# A fitted model's guesses (not first-principles results)

When C1 Ca8 In2 (I-43m, no. 217) is calculated with ML-r²SCAN, the average sound velocity is 2.92 km s⁻¹.
We ran ML-r²SCAN on Al1 C2 Se1 Ti4 (P-6m2, no. 187) and found that its bare conduction-electron plasma energy Ep is 2.87 eV.
We ran ML-r2SCAN+rVV10 on N1 P2 Sr6 (P2_1/c, no. 14) and found that its characteristic Debye temperature Θ is 251 K.
We ran ML-r²SCAN on C2 N1 Ti3 (Immm, no. 71) and found that its bulk modulus B is 277 GPa.
We ran ML-r2SCAN + spin-orbit coupling on Ba2 O12 Sc6 Sr1 (P-3, no. 147) and found that its energy separation of the spin-split conduction bands is 0.0 meV.
We ran ML-r²SCAN on calcium pyrosulfate (P31m, no. 157) and found that its vib. free energy (50 K) is 94.0 meV atom⁻¹.
When In1 Ni4 Zn3 (I4/mmm, no. 139) is calculated with ML-r²SCAN, the absorptive part ε2 of the complex permittivity for 633 nm light is 12.2.
We ran ML-HSE06 on F11 Pd2 Y1 (I4/mcm, no. 140) and found that its predicted Eg^SOC is 3.21 eV.
When Gd3Lu13S24 (C2) is calculated with ML-r2SCAN and HSE06, the IIR of the strongest band is 2292 km/mol.
We ran ML-r²SCAN on Ni1 Sb2 Sc6 Te3 (C2/m, no. 12) and found that its reflectance at a wavelength of 633 nm is 35.1 %.
We ran ML-r2SCAN shifted to the HSE06 gap on Am1 O9 Ra3 Sc2 (P-3m1, no. 164) and found that its optical absorption coefficient for vertical transitions at a wavelength of 589 nm is 0.4 per μm.
When Ca1 Ge3 O1 (Cmcm, no. 63) is calculated with ML-r²SCAN, the electronic DOS g(EF) is 0.113 per eV per atom.
When Ir2 Mg1 Ni1 Zn2 Zr3 (Amm2, no. 38) is calculated with ML-r²SCAN, the reflectance at a wavelength of 633 nm is 55.0 %.
We ran ML-r²SCAN on In4 Ni3 (P4/m, no. 83) and found that its ε″ (interband, 0.75 eV) is 27.9.
We ran ML-r²SCAN on Ni1 Si2 Tc1 (P4/mmm, no. 123) and found that its electronic DOS g(EF) is 0.311 per eV per atom.
When Cd1 O7 P2 Sr1 (C2, no. 5) is calculated with ML-r2SCAN+rVV10, the magnetization M is 0.000 Bohr magnetons per atom.